{"compound": "Zr2Mn12P7", "space_group": "P-1", "method": "ML-r2SCAN meta-GGA", "predicted band gap [eV]": 0.00}
{"compound": "CaSn₂Ge (calcium tin germanide)", "space_group": "#123", "method": "ML-r²SCAN+rVV10", "predicted band gap [eV]": 0.00}